Ti₁₈.₂Al₁₁Ta₅.₁O₆₅.₇ glass / ML-r²SCAN+rVV10 (remark: a learned potential made the glass) / material density 4.5 g/cm3
InTaO4 (Pnc2) / ML-r2SCAN / static k value 19
NaFeO₂ (sodium ferrite) (Pmmn), (100)-oriented surface, from the bulk band edges / ML-r2SCAN / ionization potential (IP) 4.5 eV
GaAs₁₋ₓPₓ (x = 0.0625)–AlP₁₋ₓSbₓ (x = 0.1875) heterointerface, (001) orientation, at the in-plane lattice constant of Si / ML-HSE06+SOC (remark: this method failed a lab check) / conduction-band edge of AlP₀.₈₁₂₅Sb₀.₁₈₇₅ above that of GaAs₀.₉₃₇₅P₀.₀₆₂₅ -0.4 eV
film of HfRh on c-BN(001) / ML-r²SCAN with HSE06 band edges (remark: this method failed a lab check) / n-type barrier height 3.2 eV
V₃B₄(110) [Immm]/CaO₂H₂(0001) [P-3m1] / ML-r²SCAN+rVV10 with HSE06 band edges (remark: this method failed a lab check) / n-type barrier height 2.2 eV
Zr₂₀.₄Bi₁₁.₃Ge₃.₅O₆₄.₈ glass / ML-r2SCAN (remark: a learned potential made the glass) / low-frequency dielectric constant 23
W(110) in contact with lithium niobate-type LiTaO₃(11−20) / ML-r²SCAN+rVV10 with HSE06 band edges / n-type barrier height 1.3 eV
SnNi₆V (P-6m2) / ML-r2SCAN / plasma frequency 2.4 eV
HfCu₂Te₂Se (C2/m), Mg(Cu) center / ML-HSE06 (remark: further charges may be stable) / (+/0) thermodynamic transition level above the valence band edge 0.8 eV
arsenic-sulfur glass (29 at.% As and 71 at.% S) / ML-r²SCAN+D3 (remark: a learned potential made the glass) / formation energy per atom (ΔEf) 0.0 eV atom⁻¹
La₁₉Ta₁₅O₆₆ glass / ML-r²SCAN with HSE06's shift (remark: a learned potential made the glass; this method failed a lab check) / predicted Tauc gap energy ET 5.1 eV